Surrogate-model predictions

rutile GeO$_2$, Ge-site Cd neighboring Na at an interstitial site by ML-HSE06 -> complex binding energy for (Cd$_\text{Ge}$-Na$_\text{i}$)′ from Cd$_\text{Ge}$′′ + Na$_\text{i}^{•}$ (positive = bound) 1.08 eV